Estimated by a model fitted to DFT

According to ML-predicted DFT-HSE06, P on Al's site next to Si on Al's site in α-Al2O3 (R-3c) (remark: shallow levels aren't counted) has a (1-/3-) charge transition level above the VBM of 6.79 eV.
According to ML-predicted DFT-HSE06, the As-Be pair (AsN–BeAl) in wurtzite AlN (No. 186) (remark: shallow levels aren't counted) has a (0/1-) charge transition level above the VBM of 2.29 eV.
At the estimated DFT-HSE06 level, the Sn-K pair (Sn_C–Kᵢ) in 3C-SiC (No. 216) (remark: shallow levels aren't counted) shows a (2+/1+) charge transition level above the VBM of 0.25 eV.
According to ML-DFT-HSE06, Li on Ga's site next to a vacancy of Ga in beta-Ga2O3 (C2/m) (remark: shallow levels aren't counted) has a (3-/4-) charge transition level above the VBM of 2.63 eV.